## RuBiS in P2_1/c, #14
ML-DFT-r2SCAN results
conduction-band Fröhlich electron–phonon coupling constant: 0.231